Estimated by a model fitted to DFT

hexagonal Co (0001) grown on InI (001) was studied in ML-estimated r²SCAN+rVV10 (remark: this method failed a lab check: work of separation), where its interfacial work of separation equals 1.11 J/m^2.
SnO (001) grown on PbTi₃O₇ (001) was studied in ML-estimated r²SCAN+rVV10, where its interfacial work of separation equals 0.29 J/m^2.